# Estimates from a network trained on simulations for known or invented materials

monoclinic Ba3ZnAl [P21/m, monoclinic] was studied in ML-r2SCAN, where its E_form equals -0.1 eV/atom.
hexagonal NaTaWN4 [P63/mmc, hexagonal] was studied in ML-r2SCAN, where its E_form equals -0.7 eV/atom.
rhombohedral Mn2Zn3Fe3Ru9Pt3 [R3, rhombohedral] was studied in ML-r2SCAN, where its E_form equals -0.1 eV/atom.
Within ML-r²SCAN+rVV10, trigonal Cs3SeS2 [P321, trigonal] is found to have an E_form of -1.1 eV/atom.
tetragonal Sn3Ti2O7 [I4/mmm, tetragonal] was studied in ML-r2SCAN, where its E_form equals -2.2 eV/atom.
rhombohedral Ca2SnPF3 [R-3m, rhombohedral] was studied in ML-r2SCAN, where its E_form equals -2.8 eV/atom.
Within ML-r²SCAN+rVV10, rhombohedral Th10Sb12Te3S [R-3m, rhombohedral] is found to have an E_form of -1.1 eV/atom.
Within ML-r²SCAN+rVV10, C12H11ClN4Mn2 [P-1] is found to have an E_form of -0.1 eV/atom.
triclinic SrLa3Co2Os2O12 [P1, triclinic] was studied in ML-r2SCAN, where its E_form equals -2.4 eV/atom.
Li6Au3In [P21/m] was studied in ML-r2SCAN, where its E_form equals -0.5 eV/atom.
triclinic Au2InN [P1, triclinic] was studied in ML-r2SCAN, where its E_form equals 0.0 eV/atom.
Within ML-r2SCAN, rhombohedral NdAl3(BO3)4 is found to have an E_form of -3.1 eV/atom.